Machine-learning estimates, not calculations

- NdB6(111) [Pm-3m] on K3Sb(0001) [P63/mmc]: estimated r2SCAN+rVV10 (remark: this method failed a lab check: work of separation) interfacial work of separation 0.77 J m⁻²
- TbMg(100) [Pm-3m] on Ti6O(0001) [P-31c]: estimated r2SCAN+rVV10 interfacial work of separation 2.97 J m⁻²